tantalum in contact with β-Ga₂O₃ (100) / ML-r2SCAN with HSE06 band edges (remark: this method failed a lab check) / φBn: 0.22 eV
TiRe on AlGaN2(000-1) / ML-r2SCAN with HSE06 band edges (remark: this method failed a lab check) / φBn: 1.66 eV
gallium in contact with H-terminated diamond (111) / ML-r2SCAN with HSE06 band edges (remark: this method failed a lab check) / φBn: 4.87 eV
Ir₂Si in contact with indium phosphide (110) / ML-r2SCAN with HSE06 band edges (remark: this method failed a lab check) / φBn: 0.28 eV
C₄₉-TiSi₂ in contact with zinc oxide (0001) / ML-r2SCAN with HSE06 band edges (remark: this method failed a lab check) / φBn: -0.78 eV
tantalum digermanide in contact with gallium arsenide (110) / ML-r2SCAN with HSE06 band edges (remark: this method failed a lab check) / φBn: 0.64 eV
LaPt5 on ZnO(0001) / ML-r2SCAN with HSE06 band edges (remark: this method failed a lab check) / φBn: -0.41 eV
diplatinum silicide in contact with 4H-SiC (000-1) / ML-r2SCAN with HSE06 band edges (remark: this method failed a lab check) / φBn: 1.18 eV